Neural-network predictions for possibly hypothetical materials.

Ta4V2Co5Ir2Os3 (P-6m2) was studied in ML-DFT (r2SCAN), where its elastic modulus equals 334 GPa. Sr6RhPd (C2/m) was studied in ML-r2SCAN+rVV10, where its elastic modulus equals 28 GPa.